formula & functional & predicted E$_g$(In$_{0.8125}$Ga$_{0.1875}$As$_{0.875}$Sb$_{0.125}$) [eV] \\
\hline
GaSb/In$_{0.8125}$Ga$_{0.1875}$As$_{0.875}$Sb$_{0.125}$ on GaAs(001) & ML-HSE06+SOC & 0.245 \\